Machine-learning estimates, not calculations

{"compound": "ZnTe", "system": "diffusion of tellurium-site arsenic via tellurium vacancies, triply positive", "method": "ML-r²SCAN", "migration barrier [eV]": 1.29}
{"compound": "3C-SiC", "space_group": "F4̄3m, No. 216", "system": "diffusion of carbon-site nitrogen via carbon vacancies, singly negative", "method": "ML-estimated r²SCAN", "migration barrier [eV]": 3.73}
{"compound": "rhombohedral YOF", "space_group": "R3̄m, No. 166", "system": "diffusion of interstitial beryllium, doubly positive", "method": "ML-estimated HSE", "migration barrier [eV]": 1.13}
{"compound": "La2O3", "space_group": "P-3m1", "system": "Nb migration by the interstitial mechanism, hexagonal, charge +5", "method": "ML-estimated r²SCAN", "migration barrier [eV]": 2.13}
{"compound": "anatase TiO₂", "space_group": "I4₁/amd, No. 141", "system": "diffusion of interstitial chromium, net charge +4", "method": "ML-predicted r²SCAN", "migration barrier [eV]": 1.29}
{"compound": "W", "system": "diffusion of tungsten-site germanium via tungsten vacancies", "method": "ML-estimated r²SCAN", "migration barrier [eV]": 2.19}
{"compound": "Ge", "system": "diffusion of germanium-site iron via germanium vacancies, triply positive", "method": "estimated r²SCAN", "migration barrier [eV]": 1.08}
{"compound": "GaSb", "space_group": "F-43m", "system": "vanadium migration by the interstitial mechanism, zinc-blende, charge 0", "method": "estimated r²SCAN", "migration barrier [eV]": 0.9}
{"compound": "garnet Y₃Al₅O₁₂", "space_group": "Ia3̄d, No. 230", "system": "diffusion of interstitial bismuth, net charge +5", "method": "estimated HSE", "migration barrier [eV]": 2.01}
{"compound": "SiO2", "space_group": "P3221", "system": "S migration by the interstitial mechanism, α-quartz, charge +1", "method": "estimated r²SCAN", "migration barrier [eV]": 0.82}
{"compound": "zinc-blende ZnS", "space_group": "F4̄3m, No. 216", "system": "diffusion of sulfur-site nitrogen via sulfur vacancies, singly negative", "method": "ML-predicted r²SCAN", "migration barrier [eV]": 2.69}
{"compound": "bixbyite In₂O₃", "space_group": "Ia3̄, No. 206", "system": "diffusion of indium-site carbon via indium vacancies, doubly negative", "method": "ML-r²SCAN", "migration barrier [eV]": 2.52}